{"compound": "GaN channel with an a-Ga₀.₇Pr₀.₃O₁.₅ dielectric", "method": "ML-r2SCAN with hybrid band edges", "remark": "a learned potential made the glass; this method failed a lab check; 4f levels left out", "ΔEc (barrier for electrons) [eV]": 0.86}
{"compound": "4H-SiC channel with an a-Zr₀.₇Ga₀.₃O₁.₃₅N₀.₃₄ dielectric", "method": "ML-r2SCAN with hybrid band edges", "remark": "a learned potential made the glass; this method failed a lab check", "ΔEc (barrier for electrons) [eV]": 0.03}
{"compound": "Ga₂AsP channel with an a-La₀.₉Y₀.₁O₁.₅ dielectric", "method": "ML-r2SCAN with hybrid band edges", "remark": "a learned potential made the glass; this method failed a lab check", "ΔEc (barrier for electrons) [eV]": 1.48}
{"compound": "4H-SiC channel with an a-Ba₂Sc₂O₅ dielectric", "method": "ML-r2SCAN with hybrid band edges", "remark": "a learned potential made the glass; this method failed a lab check", "ΔEc (barrier for electrons) [eV]": 0.21}
{"compound": "SiGe₃ channel with an a-Al₀.₅Hf₀.₅O₁.₅N₀.₁₇ dielectric", "method": "ML-r2SCAN with hybrid band edges", "remark": "a learned potential made the glass; this method failed a lab check", "ΔEc (barrier for electrons) [eV]": 2.24}
{"compound": "Ga₂AsP channel with an a-Ta₀.₈Zr₀.₂O₂.₄ dielectric", "method": "ML-r2SCAN with hybrid band edges", "remark": "a learned potential made the glass; this method failed a lab check", "ΔEc (barrier for electrons) [eV]": 0.81}
{"compound": "amorphous Sc0.8Si0.2O1.16N0.29 on 4H-SiC", "method": "ML-r2SCAN with hybrid band edges", "remark": "a learned potential made the glass; this method failed a lab check", "ΔEc (barrier for electrons) [eV]": 0.78}
{"compound": "4H-SiC channel with an a-Zr₀.₉Ga₀.₁S₁.₉₅ dielectric", "method": "ML-r2SCAN with hybrid band edges", "remark": "a learned potential made the glass; this method failed a lab check", "ΔEc (barrier for electrons) [eV]": 0.13}
{"compound": "single-layer WS₂ channel with an a-Ga₀.₅Si₀.₅O₁.₅N₀.₁₇ dielectric", "method": "ML-r2SCAN with hybrid band edges", "remark": "a learned potential made the glass; this method failed a lab check", "ΔEc (barrier for electrons) [eV]": 0.84}
{"compound": "GaN channel with an a-Y₀.₅Zr₀.₅O₁.₅N₀.₁₇ dielectric", "method": "ML-r2SCAN with hybrid band edges", "remark": "a learned potential made the glass; this method failed a lab check", "ΔEc (barrier for electrons) [eV]": 1.29}
{"compound": "4H-SiC channel with an a-B₀.₈Si₀.₂O₁.₆ dielectric", "method": "ML-r2SCAN with hybrid band edges", "remark": "a learned potential made the glass; this method failed a lab check", "ΔEc (barrier for electrons) [eV]": 3.73}
{"compound": "GaAs channel with an a-Si₀.₉Ta₀.₁O₁.₇₆N₀.₂ dielectric", "method": "ML-r2SCAN with hybrid band edges", "remark": "a learned potential made the glass; this method failed a lab check", "ΔEc (barrier for electrons) [eV]": 3.02}
{"compound": "single-layer MoTe₂ channel with an a-Zn₀.₆Ti₀.₄O₁.₄ dielectric", "method": "ML-r2SCAN with hybrid band edges", "remark": "a learned potential made the glass; this method failed a lab check", "ΔEc (barrier for electrons) [eV]": 1.03}
{"compound": "amorphous Y0.7Zn0.3O1.35 on GaN", "method": "ML-r2SCAN with hybrid band edges", "remark": "a learned potential made the glass; this method failed a lab check", "ΔEc (barrier for electrons) [eV]": 0.82}
{"compound": "amorphous Lu2Si2O7 on GaN", "method": "ML-r2SCAN with hybrid band edges", "remark": "a learned potential made the glass; this method failed a lab check", "ΔEc (barrier for electrons) [eV]": 2.78}
{"compound": "amorphous Nb0.7Sm0.3O2.2 on GaN", "method": "ML-r2SCAN with hybrid band edges", "remark": "a learned potential made the glass; this method failed a lab check; 4f levels left out", "ΔEc (barrier for electrons) [eV]": 1.05}